Properties predicted by machine learning for materials that may not exist:

| Compound | Space group | Case | Theory | Remark | Result |
|---|---|---|---|---|---|
| Ge4InSi | #187 | - | ML-r²SCAN | - | predicted band gap 0.00 eV |
| La2MgPd3As4 | Pc | (100) surface | ML-r²SCAN | - | surface energy 0.85 J/m² |
| strontium (Sr) | #194 | isolated Ba impurity | ML-r²SCAN | - | heat of solution from its element 0.29 eV |
| amorphous Zr-Ta-Al-Si-O (cation ratio Zr:Ta:Al:Si = 58:27:8:7) | - | - | ML-r²SCAN | a learned potential made the glass | static dielectric constant 19.2 |
| aluminum telluride (Al2Te3) | #44 | (010) face | ML-r2SCAN+rVV10 | - | surface energy 0.44 J/m² |
| amorphous Si63Ge30Zr7 oxide | - | - | ML-r2SCAN+rVV10 | a learned potential made the glass | formation energy -2.63 eV/atom |
| Ag3Mg | #136 | - | ML-r²SCAN | - | plasma frequency 6.96 eV |
| LiSbS2 | #15 | (102) face, from the bulk band edges | ML-HSE06 | - | ionization energy 4.84 eV |
| CuLaTe2 | #10 | - | ML-HSE06 | - | predicted band gap 1.01 eV |
| Fm-3m PtIn2(110)/P21/c XeF4(10-2) | - | - | ML-r2SCAN+rVV10 | this method failed a lab check | work of separation 3.34 J/m² |
| amorphous C62Na38 oxide | - | - | ML-r2SCAN+rVV10 | a learned potential made the glass | density 2.79 g/cm³ |
| digallium pentatelluride (Ga2Te5) | #87 | - | ML-r2SCAN+rVV10 | - | hole mass 0.47 m_e |
| BABF (BaAl(BO3)F2) | #190 | point defect Ti_B | ML-r2SCAN with HSE06 band edges | further charges may be stable | transition level above valence band (0/-1) 6.43 eV |
| two-layer VSb2Te4 | - | - | ML-r2SCAN+rVV10 | this method failed a lab check | work of separation 0.317 J/m² |
| amorphous (Hf0.5Zr0.26Ge0.24)O2 | - | - | ML-r2SCAN+rVV10 | a learned potential made the glass | Young's modulus 125 GPa |
| BeCd2Te3 | #36 | point defect Te_Cd | ML-DD-RSH-CAM | further charges may be stable | transition level above valence band (+1/0) 0.53 eV |
| Ge10H6N2O4 | #2 | point defect v_O | ML-DD-RSH-CAM | further charges may be stable | transition level above valence band (+1/0) 0.82 eV |
| Al(001) on SiO2(101) (α-cristobalite structure) | - | - | ML-r2SCAN+rVV10 | this method failed a lab check | work of separation 0.19 J/m² |
| bismuth (Bi) | #225 | isolated As impurity | ML-r²SCAN | - | heat of solution from its element 0.34 eV |
| TaAlSrBaO6 | #216 | - | ML-r²SCAN | - | hole mass 1.84 m_e |
| AlScAg2Te4 | #17 | (011) face | ML-r²SCAN | - | surface energy 0.28 J/m² |
| film of NbB on GaN(000-1) | - | - | ML-r2SCAN with HSE06 band edges | this method failed a lab check | electron barrier 0.20 eV |
| Zr0.6Ga0.4O1.8/ML WS2 heterojunction | - | - | ML-r2SCAN with hybrid band edges | a learned potential made the glass; this method failed a lab check | electron barrier 1.25 eV |
| LiZnIn4Ni5Pd | P-1 | - | ML-r²SCAN | - | formation energy -0.21 eV per atom |